Estimates, from a fitted model

Columns: ML-estimated room-temperature resistivity [μΩ cm]; ML-estimated total thermal conductivity [W/(m K)]
NiHfP₂: 66 16.3
Cr6Ni16Si7: 195 3.97
HfIr: 21.7 41.5
Cs₁.₈W₀.₀₆Mo₅.₉₄Se₆: 137 1.42
TePNi: 41.4 22.1
AsPd: 44.5 19.2
Mo2AlC: 44.8 27.5
PdB₂: 30.2 44.8
DyCo2B2N: 55 21.7
LuCoBi: 135 2.03
HfZrSb: 70 14.0
Er₄Co₂InGe₄ (No. 12): 145 2.18
Lu₀.₀₅Dy₀.₉₅Bi: 36.4 10.2
Tl₂Pd₃: 50 15.5
Y₆Ta₅: 66 14.1
NbC₀.₉₇N₀.₀₃: 40.9 61
Eu4Er: 122 1.91
Rb₂NiGe: 77 3.00
NiPt3 (Pm-3m): 12.4 61
LiNiAs: 79 12.1
Ni₇Si₁₆Zr₆: 52 20.6
TaSiP: 78 19.0
CoAs₀.₉₂Sb₀.₀₈: 93 11.1